Surrogate-model predictions

tetragonal TaP (001) on top of hexagonal HfB₂ (11-20) / surrogate r2SCAN+rVV10 / work of separation 5.4 J m⁻²
Ni (001) in contact with Ta₂Si (101) / surrogate r2SCAN+rVV10 (remark: this method has passed no lab check, and failed one on pairs that react) / work of separation 4.9 J m⁻²
cubic ZrC (100) on top of trigonal La₂O₃ (0001) / surrogate r2SCAN+rVV10 (remark: this method failed a lab check: work of separation) / work of separation 1.4 J m⁻²
Nowotny–Juza LiZnP (110) on top of cubic CeO₂ (110) / surrogate r2SCAN+rVV10 / work of separation 1.8 J m⁻²
AgMg (110) in contact with AlN (10−10) / surrogate r2SCAN+rVV10 (remark: this method failed its lab check) / work of separation 1.8 J m⁻²
P63/mmc PtSb(10-10) on Ia-3 La2O3(110) / surrogate r2SCAN+rVV10 (remark: this method failed a lab check: work of separation) / work of separation 1.1 J m⁻²
CrSi2-type NbGe₂ (0001) on top of orthorhombic NiGe (001) / surrogate r2SCAN+rVV10 / work of separation 2.4 J m⁻²
TiSi₂ (111) (Fddd) on top of cubic V₃Ge (100) / surrogate r2SCAN+rVV10 / work of separation 3.9 J m⁻²
hexagonal MoC (10-10) on top of rhombohedral B (11-20) / surrogate r2SCAN+rVV10 (remark: this method failed a lab check: work of separation) / work of separation 3.8 J m⁻²
cubic ZrN (100) on top of trigonal Sm₂O₂S (0001) / surrogate r2SCAN+rVV10 (remark: this method failed a lab check: work of separation) / work of separation 1.9 J m⁻²
Au (001) in contact with Nb₂O₅ (100) / surrogate r2SCAN+rVV10 (remark: this method failed a lab check: a work of adhesion's change between two substrates) / work of separation 0.7 J m⁻²
P4/mmm MnGa(001) on P213 PtAl(100) / surrogate r2SCAN+rVV10 / work of separation 3.2 J m⁻²
hexagonal Ti (10-10) on top of cubic TiRu (110) / surrogate r2SCAN+rVV10 / work of separation 4.6 J m⁻²
half-Heusler YPtSb (100) on top of cubic ScN (100) / surrogate r2SCAN+rVV10 / work of separation 1.2 J m⁻²
I41md NbAs(001) on P-6m2 TaN(11-20) / surrogate r2SCAN+rVV10 / work of separation 4.1 J m⁻²
Pm-3m NdZn(100) on Fd-3m HfW2(110) / surrogate r2SCAN+rVV10 / work of separation 3.6 J m⁻²
cubic CsHgF₃ (100) on top of orthorhombic Ag₂GeO₃ (001) / surrogate r2SCAN+rVV10 / work of separation 1.2 J m⁻²
tetragonal TiH₂ (112) on top of orthorhombic SiSe₂ (010) / surrogate r2SCAN+rVV10 (remark: this method failed a lab check: work of separation) / work of separation 0.5 J m⁻²
Pm-3m TmAu(110) on P-4m2 InGaAs2(112) [zincblende (110)] / surrogate r2SCAN+rVV10 (remark: this method failed a lab check: work of separation) / work of separation 1.8 J m⁻²
cubic SrHg (110) on top of ε-Ni₃N (0001) / surrogate r2SCAN+rVV10 / work of separation 2.6 J m⁻²
hexagonal Ti (0001) on top of orthorhombic Ca₃VN₃ (100) / surrogate r2SCAN+rVV10 (remark: this method failed a lab check: work of separation) / work of separation 1.9 J m⁻²
Pnma LaYO3(100) on Cmcm MgTi2O5(001) / surrogate r2SCAN+rVV10 / work of separation 1.4 J m⁻²
Cmc21 WP2(010) on P63/mmc BaAgSb(10-12) / surrogate r2SCAN+rVV10 (remark: this method failed a lab check: work of separation) / work of separation 1.2 J m⁻²
Im-3m Nb(110) on P-3m1 Sb2Te(0001) / surrogate r2SCAN+rVV10 / work of separation 2.4 J m⁻²